Rough figures, taken from calculations and perturbed at random

Calculations on a vacancy–vacancy defect pair (V_O–V_O) in beta-Ga2O3 with approximate HSE06 (remark: v_O–v_O(+4) has rearranged away from the named sites) yield a (+4/+2) charge transition level above the VBM of 2.3 eV.
With approximate HSE06, we obtain for a Ti–B defect pair (Ti_Hf–B_Si) in HfSiO4 (space group I4_1/amd, tetragonal) a (-1/-2) charge transition level above the VBM of 3.97 eV.